Surrogate-model predictions

Formula	Symmetry	Case	Method	Remark	Result
monoclinic HfO2	-	As on O's site next to Sc on Hf's site	ML-HSE06	shallow levels aren't counted	CBM-referenced depth of ε(+6/+4) 4.58 eV
bixbyite Y2O3	-	Sc_Y-V_O complex	ML-predicted HSE06	shallow levels aren't counted	E_C − ε(+2/+1) 2.36 eV
rutile SnO2	-	Sb on Sn's site next to interstitial Fe	surrogate HSE06	shallow levels aren't counted	+2/+1 level below the conduction band minimum 0.59 eV
monoclinic ZrO2	P21/c	Si_Zr substitution next to a Na atom at an interstitial site	ML-predicted HSE06	shallow levels aren't counted	charge transition level (+1/-1) below the conduction band minimum 0.63 eV
α-Al2O3	-	As_Al-Ni_i complex	estimated HSE06	shallow levels aren't counted	transition level below conduction band (-1/-2) 2.21 eV
tetragonal SrTiO3	-	Be_Ti-Mg_Ti complex	estimated HSE06	shallow levels aren't counted	distance of the -2/-4 level below the conduction band 2.29 eV
HfSiO4	I41/amd	substitutional Sr on the Si site and the Sn_Hf substitutional defect on neighbouring sites	ML-estimated HSE06	shallow levels aren't counted	distance of the 0/-1 level below the conduction band 5.28 eV
alpha-quartz SiO2	P3221	substitutional Na on the Si site paired with a single Li interstitial at nearest-neighbour distance	ML-predicted HSE06	shallow levels aren't counted	transition level below conduction band (+2/+1) 7.44 eV
wurtzite GaN	-	vacancy left by a missing N atom as a nearest neighbour of substitutional Cu on the Ga site	estimated HSE06	shallow levels aren't counted	depth of the +2/+1 level below the CBM 2.97 eV
germanium	-	substitutional O on the Ge site in the first coordination shell of one K atom in an interstitial position	ML-predicted HSE06	shallow levels aren't counted	transition level below conduction band (+1/0) 0.36 eV
α-quartz GeO2	-	Li at an interstitial site paired with the S_O substitutional defect at nearest-neighbour distance	ML-estimated HSE06	shallow levels aren't counted	depth of the +3/+2 level below the CBM 4.78 eV
c-BN	-	one C atom in place of a host B atom in the first coordination shell of an interstitial Cr atom	surrogate HSE06	shallow levels aren't counted	E_C − ε(+1/0) 1.84 eV
4H-SiC	P63mc	O_Si-S_Si complex	estimated HSE06	shallow levels aren't counted	depth of the -1/-2 level below the CBM 0.09 eV
rutile TiO2	-	Mg_Ti substitution paired with a Ni atom at an interstitial site	ML-predicted HSE06	shallow levels aren't counted	transition level below conduction band (+2/0) 2.98 eV
beta-Si3N4	P63/m	Fe on the Si sublattice as a nearest neighbour of an interstitial Fe atom	surrogate HSE06	shallow levels aren't counted	charge transition level (0/-1) below the conduction band minimum 2.66 eV
diamond cubic Si	-	nearest-neighbor pair of substitutional Se on the Si sublattice and substitutional Li on the Si sublattice	surrogate HSE06	shallow levels aren't counted	depth of the +1/0 level below the CBM 0.41 eV